ML-r²SCAN with hybrid band edges gives the a-Zr₀.₉Al₀.₁O₁.₉₅/Si interface (remark: a learned potential made the glass; this method failed a lab check) a conduction band offset (Zr₀.₉Al₀.₁O₁.₉₅ relative to Si) of 1.16 eV.
ML-r²SCAN with hybrid band edges predicts that the a-Hf₀.₆Y₀.₄O₁.₈/4H-SiC interface (remark: a learned potential made the glass; this method failed a lab check) has a conduction band offset (Hf₀.₆Y₀.₄O₁.₈ relative to 4H-SiC) of 0.59 eV.
ML-r²SCAN with hybrid band edges gives the a-Ta₂Zr₂O₉/GaN interface (remark: a learned potential made the glass; this method failed a lab check) a conduction band offset (Ta₂Zr₂O₉ relative to GaN) of 1.32 eV.
ML-r²SCAN with hybrid band edges predicts that the a-Zr₀.₈Nb₀.₂O₂.₁/Si interface (remark: a learned potential made the glass; this method failed a lab check) has a conduction band offset (Zr₀.₈Nb₀.₂O₂.₁ relative to Si) of 0.69 eV.
ML-r²SCAN with hybrid band edges gives the a-Ti₀.₇Si₀.₃O₂/monolayer MoS₂ interface (remark: a learned potential made the glass; this method failed a lab check) a conduction band offset (Ti₀.₇Si₀.₃O₂ relative to MoS₂) of 0.89 eV.
ML-r²SCAN with hybrid band edges gives the a-Si₀.₆Lu₀.₄O₁.₈/GaN interface (remark: a learned potential made the glass; this method failed a lab check) a conduction band offset (Si₀.₆Lu₀.₄O₁.₈ relative to GaN) of 3.05 eV.
ML-r²SCAN with hybrid band edges gives the a-Ti₀.₆Zr₀.₄O₂/monolayer WSe₂ interface (remark: a learned potential made the glass; this method failed a lab check) a conduction band offset (Ti₀.₆Zr₀.₄O₂ relative to WSe₂) of 0.04 eV.
ML-r²SCAN with hybrid band edges gives the a-Tb₀.₇Hf₀.₃ON₀.₄₃/GaN interface (remark: a learned potential made the glass; this method failed a lab check; 4f levels left out) a conduction band offset (Tb₀.₇Hf₀.₃O₁N₀.₄₃ relative to GaN) of 1.07 eV.